Output of a DFT surrogate (not simulated directly):

We ran ML-r²SCAN on Cu2GeHgSe2Te2 (Fmm2) and found that its shear modulus is 22.1 GPa. We ran ML-r2SCAN+rVV10 on non-crystalline 62SrO–38ZrO2 (mol%) (remark: a learned potential made the glass) and found that its mass density ρm is 4.72 g/cm³.